Surrogate-model predictions

Q: What does surrogate HSE06 give for a complex of the Li interstitial and one Hf atom in an interstitial position at nearest-neighbour separation in monoclinic HfO2?
A: The binding energy of the complex formed via Hf_i(+1) + Li_i(+1) → Hf_i–Li_i(+2) is 0.06 eV.

Q: What does estimated DFT-HSE06 give for iron at the gallium position paired with a vanadium interstitial defect in wurtzite GaN (P6_3mc, hexagonal)?
A: The binding energy of the complex ((Fe_Ga–vanadium_i)^{1+} formed from Fe_Ga^{0} + vanadium_i^{1+}, positive if bound) is 1.3 eV.